# Learned estimates of DFT results for real and hypothetical materials

We ran ML-DFT (r2SCAN) on SnGaAg (space group Cm, no. 8) and found that its ω_p is 6.74 eV.